Estimated by a model fitted to DFT

## Pd(111) deposited on Ta-ended ε-TaN-type TaN(0001)
ML-r2SCAN+rVV10 results
remark: this method has passed no lab check, and failed one on pairs that react
work of separation W_sep: 5.67 J m⁻²

## In(001)/Y6WO12(11-20) stack
ML-r2SCAN+rVV10 results
remark: this method failed a lab check: work of separation
work of separation W_sep: 0.8 J m⁻²

## Cmcm BaPd(010) on I-4 Ni3P(110)
ML-r2SCAN+rVV10 results
work of separation W_sep: 1.59 J m⁻²

## LuMg(111)/NiSi2(111) stack
ML-r2SCAN+rVV10 results
work of separation W_sep: 2.76 J m⁻²